Machine-learning estimates, not calculations

film of LuMg(100) [Pm-3m] on LaRh2(100) [Fd-3m] by surrogate r²SCAN+rVV10 => work of separation 3.8 J m-2
film of Nb3Te(100) [Pm-3n] on tantalum(110) [Im-3m] by surrogate r²SCAN+rVV10 => work of separation 3.93 J m-2
Pm-3m ScPd3(100) on Fd-3m Si(111) by surrogate r²SCAN+rVV10 (remark: this method failed a lab check: work of separation) => work of separation 3.41 J m-2
film of silicon(111) [Fd-3m] on CsS(010) [Immm] by surrogate r²SCAN+rVV10 => work of separation 0.81 J m-2
film of thallium(III) fluoride (010) [Pnma] on CdZnTe2(112) [P-4m2] [zincblende (110)] by surrogate r²SCAN+rVV10 => work of separation 0.9 J m-2
film of vanadium dihydride (110) [Fm-3m] on copper indium sulfide (101) [I-42d] by surrogate r²SCAN+rVV10 (remark: this method failed a lab check: work of separation) => work of separation 1.3 J m-2
Pnma ZrGe(001) on Pbcn W2C(101) by surrogate r²SCAN+rVV10 => work of separation 3.89 J m-2
film of sodium(100) [Im-3m] on gallium oxide (100) [C2/m] by surrogate r²SCAN+rVV10 (remark: this method failed a lab check: work of separation) => work of separation 0.72 J m-2
film of lithium sulfide (111) [Fm-3m] on barium stannate (100) [Pm-3m] by surrogate r²SCAN+rVV10 => work of separation 1.18 J m-2
film of ZrRh3(111) [Pm-3m] on ZrIr3(100) [Pm-3m] by surrogate r²SCAN+rVV10 => work of separation 4.96 J m-2
film of platinum(111) [Fm-3m] on titanium aluminide (001) [P4/mmm] by surrogate r²SCAN+rVV10 => work of separation 6.34 J m-2
film of InGaP2(001) [P-4m2] [zincblende (100)] on CaGeN2(001) [I-42d] by surrogate r²SCAN+rVV10 => work of separation 1.92 J m-2